Rough figures, taken from calculations and perturbed at random.

We consider Td-WTe2(001) on a cubic LuNiSb(110) substrate (remark: this method failed a lab check: a barrier's change between two metals on one substrate), for which the approximate r2SCAN+rVV10 with HSE06 band edges ΦBn is about 0.00 eV.
Approximate r2SCAN with HSE06 band edges ΦBn for Rh deposited on O-terminated diamond(001) (remark: this method failed its lab check): about 1.90 eV.
The ΦBn for Y3Si5 deposited on Si(001), with segregated La (remark: this method failed its lab check), according to approximate r2SCAN with HSE06 band edges, is about 0.47 eV.
If approximate r2SCAN with HSE06 band edges is used for TaSi2 deposited on Cd2SeTe(110) (remark: this method failed a lab check: a barrier's change between two contacts on one III–V crystal; this method failed a lab check: a barrier's change between two nitrides or other such compounds on Si or Ge), the resulting ΦBn is -0.09 eV.
